Machine-learning estimates, not calculations

| compound | case | theory | result |
|---|---|---|---|
| α-aluminium oxide | Si_O–Sr_Al | surrogate DFT-HSE06 | pair binding energy for (Si_O–Sr_Al) (q = +3) formed from Si_O (q = +4) + Sr_Al (q = -1) (energy cost of separating the pair) 3.84 eV |
| zinc-blende Si₀.₅Ge₀.₅ | O_Ge–S_Si, ordered arrangement of the alloy atoms | estimated DFT-HSE06 | pair binding energy for (O_Ge–S_Si) (q = -1) formed from O_Ge (q = -1) + S_Si (q = 0) (energy cost of separating the pair) 2.26 eV |